formula	symmetry	system	method	remark	result
HoBiS3	R3m	-	ML-r²SCAN+rVV10	-	effective hole mass 0.93 m₀
amorphous SiO2/HfO2 with an oxide layer of Y, at 3.6×10¹⁴ cations/cm²	-	-	ML-DFT-r2SCAN	a learned potential made the glass; this method failed a lab check; the HfO2 is largely crystalline	ΔV_th -0.389 V
Cu2Sb–AlN(0001) interface	-	-	ML-DFT-r2SCAN	-	areal energy density of the interface 1.88 J/m^2
InGa2Bi3S6	C2/c	-	ML-DFT-r2SCAN	-	K_0 35.3 GPa
Hf2N2S	Immm	Ta-for-Hf substitution	ML-r²SCAN with HSE06 band edges	further charges may be stable	acceptor ionization energy (0/-1) 2.79 eV
AgCd2AlS4	I-42m	Li-for-Cd substitution, Δμ at the growth limit of lowest defect ΔH_f	ML-r²SCAN with HSE06 band edges	further charges may be stable	E_form (E_F at midgap) 0.23 eV
amorphous As59S22Se19	-	-	ML-r²SCAN with HSE06's shift	a learned potential made the glass; this method failed a lab check	estimated E_Tauc 1.43 eV
RbCoNiF6	P-1	-	ML-r²SCAN+U	-	formation enthalpy -2.45 eV/atom